ML-r2SCAN+rVV10 predicts that R-3 ZnTiO3(10-14) on Pm-3m ZrIr3(100) (remark: this method failed a lab check) has an interfacial work of separation of 2.54 J/m^2.

ML-r2SCAN+rVV10 predicts that Cd2GeAs4(100) deposited on ScAlN2(110) [wurtzite (10-10)] (remark: this method failed a lab check) has an interfacial work of separation of 1.11 J/m^2.

ML-r2SCAN+rVV10 gives MgO(100) deposited on Zr3Ge(110) (remark: this method failed a lab check) an interfacial work of separation of 1.40 J/m^2.

ML-r2SCAN+rVV10 gives ErAuSn(110) deposited on ScNbO4(110) (remark: this method failed a lab check) an interfacial work of separation of 1.40 J/m^2.

ML-r2SCAN+rVV10 predicts that WB2(0001) deposited on HfS3(001) (remark: this method failed a lab check) has an interfacial work of separation of 3.01 J/m^2.

ML-r2SCAN+rVV10 predicts that hexagonal La(0001) deposited on LuTaO4(11-1) (remark: this method failed a lab check) has an interfacial work of separation of 1.54 J/m^2.

ML-r2SCAN+rVV10 gives Pbcn W2C(101) on P-6m2 GaSe(0001) (remark: this method failed a lab check) an interfacial work of separation of 1.24 J/m^2.

ML-r2SCAN+rVV10 predicts that P63/mmc RhTe(10-10) on Imma Zn2SnO4(100) [spinel (110)] (remark: this method failed a lab check) has an interfacial work of separation of 0.79 J/m^2.